Ag(111) on AlN(11−20) (wurtzite structure)
functional: ML-r2SCAN+rVV10 with HSE06 band edges
φBn: 3.0 eV

Ga(010)/KCl(110)
functional: ML-r2SCAN+rVV10 with HSE06 band edges
φBn: 2.8 eV